Values estimated by a neural network for real and hypothetical materials (not first-principles results):

When Ca3AsP2 (R3) is calculated with ML-r²SCAN+rVV10, the hole mass is 1.00 m_e.